Surrogate-model predictions

- hexagonal Ru (10-11) on top of WC-type ZrTe (10-10): ML-r²SCAN+rVV10 W_sep 2.06 J/m^2
- monoclinic LaVO4 (001) on top of SiO2 (100) [I-42d]: ML-r²SCAN+rVV10 W_sep 1.87 J/m^2
- tetragonal CdSnP2 (110) on top of tetragonal ZnSnAs2 (110): ML-r²SCAN+rVV10 W_sep 1.59 J/m^2